Estimated by a model fitted to DFT

With ML-estimated HSE06, we obtain for the nearest-neighbour configuration of one N atom in an interstitial position and C at a site normally held by O in wurtzite BeO (remark: shallow levels aren't counted) a transition level above valence band (+2/+1) of 2.45 eV.

With ML-predicted HSE06, we obtain for In on W's site next to Mo on W's site in bulk 2H-WSe2 (remark: shallow levels aren't counted) a ε(0/-1) above the valence band maximum of 0.25 eV.

Calculations on Re on Ca's site next to a vacancy of F in CaF2 [Fm-3m] with ML-estimated HSE06 (remark: shallow levels aren't counted) yield an energy of the +1/0 transition above the valence band top of 6.97 eV.

With ML-estimated HSE06, we obtain for the Ni_i defect with an interstitial F atom as its nearest neighbour in hexagonal La2O3 [P-3m1] (remark: shallow levels aren't counted) a thermodynamic 0/-1 level above the valence band of 3.04 eV.